These calculated values have been blurred a little, so none is exact

Task: estimate the approximate HSE06 result for Y occupying one Hf site and the Sc-on-Hf substitution on neighbouring sites in Hf0.5Zr0.5O2 in hafnia's polar orthorhombic form, with Hf and Zr in alternate (001) planes (remark: the host may rearrange around Sc_Hf–Y_Hf(+2); the host may rearrange around Sc_Hf–Y_Hf(+1)).
Answer: +2/+1 ionization level above the VBM 0.88 eV

Task: estimate the approximate HSE06 result for S on O's site next to S on O's site in wurtzite ZnO in P63mc.
Answer: pair binding energy (S_O(0) + S_O(0) → S_O–S_O(0)) -0.42 eV

Task: estimate the approximate HSE06 result for Zn at a site normally held by Si immediately neighbouring Te occupying one Si site in silicon.
Answer: charge-conserving binding energy for Te_Si(+2) + Zn_Si(-2) → Te_Si–Zn_Si(0) 2.33 eV

Task: estimate the approximate HSE06 result for one Cd atom in place of a host Ga atom next to P substituting for N in wurtzite GaN (remark: Cd_Ga–P_N(+4) can rearrange into a lower defect; Cd_Ga–P_N(+4) may not be converged; Cd_Ga–P_N can rearrange into a lower defect).
Answer: ε(+4/0) − E_V 0.64 eV

Task: estimate the approximate HSE06 result for Mg on Si's site next to O on N's site in beta-Si3N4 in P63/m.
Answer: E(+1/0) − E_VBM 0.08 eV

Q: What does approximate HSE06 give for a nearest-neighbor pair of Ga in place of one Al atom and a C_O substitution in α-Al2O3?
A: The binding energy, neutral complex from neutral partners is 0.31 eV.

Q: What does approximate HSE06 give for a complex of substitutional fluorine on the carbon sublattice and gallium on the silicon site in 4H-SiC in P63mc?
A: The binding energy (positive if they attract) (Fermi level at mid-gap) is 1.37 eV.

Task: estimate the approximate HSE06 result for C on O's site next to Ca on Hf's site in monoclinic HfO2.
Answer: ε(-1/-3) above the valence band maximum 3.94 eV

Task: estimate the approximate HSE06 result for S on O's site next to interstitial H in beta-Ga2O3 in C2/m (remark: S_O–H_i(+5) may not be converged; the host may rearrange around S_O–H_i(+5); S_O(+4) may not be converged; the host may rearrange around S_O(+4)).
Answer: binding energy (positive if they attract) (Fermi level at the host's own trapped hole's level) -1.02 eV

Task: estimate the approximate HSE06 result for F on O's site next to Zr on In's site in bixbyite In2O3.
Answer: neutral complex dissociation energy -0.53 eV

Task: estimate the approximate HSE06 result for the Ag_Cd-V_Cd complex in zinc-blende CdTe (remark: Ag_Cd–v_Cd can rearrange into a lower defect).
Answer: E_C − ε(-1/-2) 0.78 eV

Q: What does approximate HSE06 give for an O_i interstitial beside a Ge_La substitution in hexagonal La2O3 in P-3m1?
A: The binding energy for Ge_La(+1) + O_i(+1) → Ge_La–O_i(+2) is 0.05 eV.

Q: What does approximate HSE06 give for P occupying one S site directly beside the V_Mo defect in bulk 2H-MoS2 (remark: P_S–v_Mo(-3) may not be converged; P_S–v_Mo can rearrange into a lower defect; v_Mo(-3) may not be converged)?
A: The binding energy (positive if they attract) (Fermi level at the conduction band's bottom) is 0.24 eV.

Task: estimate the approximate r2SCAN result for mobile interstitial B in charge state -1 in zinc-blende GaAs.
Answer: long-range migration barrier (in all three dimensions) 0.69 eV

Task: estimate the approximate r2SCAN result for Cl migration by the vacancy mechanism in SnO in P4/nmm (tetragonal, on O's site, paired with a vacancy of O, charge +3) (remark: The lowest form's or the saddle's largest moves, in the smaller cell and then in HSE06, add up to over 0.8 Å, so HSE06's value is less sure).
Answer: kinetic barrier to long-range diffusion (within the (0 0 1) plane) 0.53 eV

Q: What does approximate HSE06 give for one H atom in an interstitial position and substitutional O on the S site on neighbouring sites in bulk 2H-WS2?
A: The binding energy (positive if they attract) (O_S(0) + H_i(+1) → O_S–H_i(+1)) is 1.05 eV.